ML-HSE06 + SOC gives the Hg₀.₅Zn₀.₅S/AlAs interface, (110) orientation, at the in-plane lattice constant of GaAs (remark: this method failed a lab check) a CBO (AlAs relative to Hg₀.₅Zn₀.₅S) of 1.01 eV.

ML-r2SCAN predicts that BaCdHf₂P₄ (I4̄) has an ε(0) of 16.5.

ML-r2SCAN+rVV10 gives ScIn₃Se₆ (Pmm2) (remark: without LO-TO splitting) an ω_max(Γ) of 272 cm^-1.

ML-r2SCAN+rVV10 with HSE06 band edges predicts that interstitial C in AgCd2GaSe4 (I-42m) (in the growth that favours it most) (remark: further charges may be stable) has a formation energy for EF in the middle of the band gap of 4.72 eV.